| Crystal | Space group | System | Method | Remark | Result |
|---|---|---|---|---|---|
| VSnO4 | I41md | substitutional N on the Sn site (N_Sn), at the allowed chemical potentials that minimize its formation energy | ML-r²SCAN with HSE06 band edges | further charges may be stable | defect formation energy E^f for a mid-gap Fermi level 3.7 eV |
| Be4LiP3 | Cmcm | substitutional N on the P site (N_P), at the allowed chemical potentials that minimize its formation energy | ML-r²SCAN with HSE06 band edges | further charges may be stable | defect formation energy E^f for a mid-gap Fermi level 1.5 eV |
| Be4MgTeSe4 | Cc | substitutional S on the Se site (S_Se) | an ML model of the study of a defect (r²SCAN+rVV10, against HSE06's band edges, with one trapped carrier's self-interaction removed) | further charges may be stable | formation energy of the defect with the Fermi level at mid-gap, under growth conditions that favour it 0.1 eV |
| As2Se3 | C2/m | native Se interstitial (Se_i), at the allowed chemical potentials that minimize its formation energy | ML-r²SCAN+rVV10 with HSE06 band edges | further charges may be stable | defect formation energy E^f for a mid-gap Fermi level 1.4 eV |